Crystal & Symmetry & System & Functional & Result \\
\hline
orthorhombic F$_{25}$FeRu$_{3}$Zr$_{4}$ & No. 25 & - & ML-r²SCAN with spin–orbit coupling & spin-splitting energy ΔE (CB) 0.1 meV \\
monoclinic F$_{4}$RbTi & No. 15 & absolute temperature 300 K & ML-r²SCAN+U & 100 × κ$_{C}$/(κ$_{P}$ + κ$_{C}$) 31.7 \\
Cs2MoPb & Cmcm & - & ML-r²SCAN shifted to the HSE06 gap & birefringence at 589 nm 1.03 \\
Y3Au2Ga & P63mc & - & ML-r²SCAN & real part of the dielectric function at 633 nm -3.3 \\
Zn$_{x}$Cd$_{1-x}$Se (x = 0.1875)/Hg$_{x}$Mg$_{1-x}$Se (x = 0.1875), pseudomorphic on ZnSe$_{0.8125}$Te$_{0.1875}$(110) & - & - & ML-HSE06 with spin–orbit coupling & predicted energy gap of Hg$_{0.1875}$Mg$_{0.8125}$Se 2.31 eV \\
RaCa2MgSi2O8 & P-3 & - & ML-r²SCAN & electron effective mass in the ab plane 0.40 m_e \\
tetragonal Mg$_{3}$Mo$_{7}$PdV & No. 123 & - & ML-r²SCAN & ρ 7.73 g cm⁻³ \\
monoclinic C$_{4}$GaHf$_{8}$PTe$_{2}$ & No. 8 & - & ML-r²SCAN & ρλ product along the best axis 21.5 ×10⁻¹⁶ Ω m² \\
monoclinic Bi$_{3}$OS$_{3}$ & No. 11 & - & ML-r²SCAN+rVV10 & net magnetic moment μ 0.000 Bohr magnetons per atom \\
orthorhombic GeHf$_{2}$SiTe$_{2}$ & No. 49 & - & ML-r²SCAN+rVV10 & DOS at the Fermi level 0.172 per eV per atom \\
RbLiAc2O4 & Cmcm & - & ML-r²SCAN shifted to the HSE06 gap & Abbe coefficient 37.5 \\
hexagonal AgAs$_{2}$Ca$_{2}$Mg & No. 187 & - & ML-r²SCAN+rVV10 & universal elastic anisotropy (A$_{U}$) 0.39 \\